{"compound": "Pnma ZrPtGe(001) on P63mc GaN(10-10)", "method": "ML-r2SCAN+rVV10 with HSE06 band edges", "remark": "this method failed a lab check", "ΦBn [eV]": 1.14}
{"compound": "tetragonal BaMg4In2", "space_group": "No. 136", "method": "ML-r²SCAN", "predicted band gap [eV]": 0.00}